Surrogate-model predictions

Crystal; Functional; Remark; Work of separation [J/m²]
Si₂N₂O(010)–Ba(110) interface; ML-estimated r2SCAN+rVV10; this method failed its lab check; 2.15
Sr₂NI(101̄4) [R3̄m] grown on CuBSe₂(110) [I4̄2d]; ML-estimated r2SCAN+rVV10; -; 0.49
Ta(100) [Im3̄m] grown on Nb₃Au(100) [Pm3̄n]; ML-estimated r2SCAN+rVV10; -; 4.47
LiPd(0001) [P6̄m2] grown on Pt₆Si₅(001) [P2₁/m]; ML-estimated r2SCAN+rVV10; -; 3.15
Ni₃Sn₄(100) [C2/m] grown on Mg₂NF(100) [I4₁/amd]; ML-estimated r2SCAN+rVV10; this method failed a lab check: work of separation; 1.65
Pd₄Se(001) [P4̄2₁c] grown on CaTiO₃(010) [Pnma]; ML-estimated r2SCAN+rVV10; this method failed a lab check: work of separation; 1.7
TaIr₃(100) [Pm3̄m] grown on AuSn(101̄0) [P6₃/mmc]; ML-estimated r2SCAN+rVV10; -; 3.17
Nb₃Si(100) [P4₂/n] grown on RbAlF₄(001) [P4/mbm]; ML-estimated r2SCAN+rVV10; this method failed a lab check: work of separation; 0.52
P-6m2 ZrTe(10-10) on P42/mnm IrO2(101); ML-estimated r2SCAN+rVV10; -; 1.7
TaN(101̄0) [P6̄2m] grown on Ba₂TiO₄(010) [P2₁/c]; ML-estimated r2SCAN+rVV10; this method failed a lab check: work of separation; 1.79
NiAl(110) [Pm3̄m] grown on CaAg(010) [Cmcm]; ML-estimated r2SCAN+rVV10; -; 1.86
Pm-3m Cu3Au(110) on P63/mcm Ti5Si3(10-10); ML-estimated r2SCAN+rVV10; -; 3.79
Cmcm NbB(001) on F-43m ZnS(110); ML-estimated r2SCAN+rVV10; this method failed a lab check: work of separation; 1.73
BaTiO₃(100) [Amm2] grown on Co₃O₄(100) [Fd3̄m]; ML-estimated r2SCAN+rVV10; -; 2.38
CaAg(001) [Cmcm] grown on InN(112̄0) [P6₃mc]; ML-estimated r2SCAN+rVV10; this method failed a lab check: work of separation; 1.73
Hf₃Si₂(100) [P4/mbm] grown on SrO(100) [Fm3̄m]; ML-estimated r2SCAN+rVV10; this method failed a lab check: work of separation; 2.01